## In (space group Fm-3m), dilute V solute
ML-r2SCAN results
enthalpy of solution from the pure element: 0.74 eV

## Si-La-O glass (cation ratio Si:La = 86:14)
an ML model of a learned potential results
mass density ρ_m: 2.75 g/cm3

## La0.5Bi0.5ScO3/K0.5Ag0.5NbO3 on Ba0.5Pb0.5TiO3(001)
an ML model of a dielectric-dependent hybrid + SOC results
remark: this method failed a lab check
hole barrier from La0.5Bi0.5ScO3 into K0.5Ag0.5NbO3: 0.56 eV

## amorphous Al54As39La7 oxide
ML-r2SCAN results
remark: a learned potential made the glass
estimated gap with tail states: 3.70 eV

## SrLa2O4(110) surface (space group Fd-3m)
an ML model of the study of adsorption in HSE06+D4 (starting from r²SCAN's structures) results
energy change on fluorine adsorption using the HSE06 hybrid functional with Grimme's D4 dispersion: -0.69 eV

## tin aluminum zinc hafnium oxide glass (Sn0.68Al0.15Zn0.1Hf0.07O1.825)
ML-r²SCAN+rVV10 results
remark: a learned potential made the glass
energy of formation: -2.07 eV per atom

## LiNbRhTl (space group F-43m), temp. 300 K
ML-r2SCAN results
lattice thermal conductivity κ_pure of isotopically pure material: 10.2 W/mK

## Zn(0001)–Li3PO4(110) interface
ML-r²SCAN+rVV10 results
remark: this method failed a lab check
interfacial work of separation: 0.38 J m-2

## As4S3 (space group Pnma), Fe at an interstitial site
an ML model of the study of a defect (r²SCAN+rVV10, against HSE06's band edges) results
remark: further charges may be stable
defect formation energy at mid-gap under the most favorable growth conditions: 2.22 eV

## Li2SiN2 (space group I-4), vacancy on the N sublattice
ML-HSE06 results
remark: further charges may be stable
acceptor ionization energy (0/-): 4.29 eV

## Si8H18Cl4O6 (space group C2/m)
ML-r²SCAN+rVV10 results
estimated VBM–CBM gap: 5.55 eV

## Ca3Al4Sn4 (space group Immm)
ML-r2SCAN results
plasma frequency: 3.77 eV

## Li2Sn(OH)6 (space group P-31m)
ML-r2SCAN results
optical dielectric constant calculated with r2SCAN: 2.63

## Rb3CaGeCl7 (space group Pnma)
ML-HSE06 results
estimated VBM–CBM gap: 4.74 eV

## ZrSiSe/1L-GaS contact
ML-r²SCAN+rVV10 results
work of separation without relaxation: 0.25 J m-2

## cubic RbBr(100) grown on trigonal Pr2O2Se(0001)
ML-r²SCAN+rVV10 with HSE06 band edges results
remark: 4f levels left out
hole barrier from RbBr into Pr2O2Se: -2.25 eV

## monoclinic MgWO4(11-1) with a hexagonal WC(10-11) overlayer
ML-r²SCAN+rVV10 with HSE06 band edges results
remark: this method failed a lab check
Schottky barrier to the conduction band: 0.57 eV

## In0.375Ga0.625As0.8125P0.1875/Al0.125Ga0.875As0.3125Sb0.6875 heterostructure on a (001) In0.25Al0.75As0.25Sb0.75 substrate
ML-HSE06 + SOC results
remark: this method failed a lab check
electron barrier from In0.375Ga0.625As0.8125P0.1875 into Al0.125Ga0.875As0.3125Sb0.6875: 0.51 eV

## Sb (space group R-3m), single platinum impurity atom
ML-r²SCAN+rVV10 results
enthalpy of solution from the pure element: 0.11 eV

## Sc2Zr5N8 (space group R-3m)
ML-r²SCAN+rVV10 results
G-modulus: 139 GPa

## YRuCuGe2 (space group I-4m2)
ML-r2SCAN results
estimated VBM–CBM gap: 0.00 eV

## Zr3U2Ni3Hg2 (space group R-3m)
ML-PBEsol results
electron-phonon resistivity at 300 K: 125 uOhm cm

## ScSi24B18C21 (space group Cm)
ML-r2SCAN results
estimated VBM–CBM gap: 0.00 eV

## Ce2AsN (space group P63/mmc)
ML-r2SCAN results
estimated VBM–CBM gap: 0.00 eV